Surrogate-model predictions

{"formula": "silicon", "case": "Co at an interstitial site adjacent to As occupying one Si site", "xc": "ML-HSE06", "remark": "shallow levels aren't counted", "transition level above valence band (+2/+1) [eV]": 0.66}
{"formula": "HfO2", "sg": "Pca21", "case": "W replacing a Hf atom paired with Zr at a Hf site", "xc": "ML-predicted HSE06", "remark": "shallow levels aren't counted", "+1/0 thermodynamic level (from VBM) [eV]": 3.46}
{"formula": "rutile TiO2", "case": "barium atom occupying a titanium site next to a vacancy on the oxygen site", "xc": "surrogate HSE06", "remark": "shallow levels aren't counted", "ε(+2/0) referenced to the valence band edge [eV]": 0.98}
{"formula": "monoclinic ZrO2", "case": "zirconium at an oxygen site paired with a beryllium interstitial", "xc": "ML-predicted HSE06", "remark": "shallow levels aren't counted", "transition level above valence band (0/-1) [eV]": 4.74}
{"formula": "diamond", "case": "oxygen substituting for carbon paired with scandium replacing a carbon atom", "xc": "ML-HSE06", "remark": "shallow levels aren't counted", "transition level above valence band (-1/-2) [eV]": 4.78}
{"formula": "zinc-blende SiGe", "sg": "F-43m", "case": "P at a site normally held by Ge directly beside H occupying one Ge site, an ordered alloy", "xc": "ML-predicted HSE06", "remark": "shallow levels aren't counted", "0/-1 charge-state transition energy above the VBM [eV]": 1.1}
{"formula": "wurtzite AlN", "sg": "P63mc", "case": "Br on the N sublattice directly beside substitutional Ga on the Al site", "xc": "surrogate HSE06", "remark": "shallow levels aren't counted", "location of ε(+2/0) above the valence band edge [eV]": 4.15}
{"formula": "wurtzite BeO", "case": "first-neighbour pair formed by C occupying one O site and a single Na atom replacing Be", "xc": "estimated HSE06", "remark": "shallow levels aren't counted", "transition level above valence band (0/-1) [eV]": 4.21}
{"formula": "2H-MoS2", "sg": "P63/mmc", "case": "nearest-neighbor pair of zirconium on the molybdenum site and nitrogen on the sulfur site", "xc": "surrogate HSE06", "remark": "shallow levels aren't counted", "-1/-2 ionization level above the VBM [eV]": 0.44}
{"formula": "tungstenite (WS2)", "sg": "P63/mmc", "case": "Be on W's site next to Ti on W's site", "xc": "ML-predicted HSE06", "remark": "shallow levels aren't counted", "(-1/-2) level measured from the valence band maximum [eV]": 0.75}
{"formula": "β-Ga2O3", "sg": "C2/m", "case": "C_O-I_O pair", "xc": "estimated HSE06", "remark": "shallow levels aren't counted", "E(+3/+1) − E_VBM [eV]": 1.9}
{"formula": "bixbyite Y2O3", "case": "complex of a Sc atom occupying an Y site and interstitial Fe", "xc": "estimated HSE06", "remark": "shallow levels aren't counted", "ε(0/-1) − E_V [eV]": 5.32}